# Output of a DFT surrogate for materials that may not exist

With ML-DFT (r2SCAN), we obtain for Nb1 Zr3 (Pmmn, orthorhombic) an elastic constant (C66) of 32 GPa.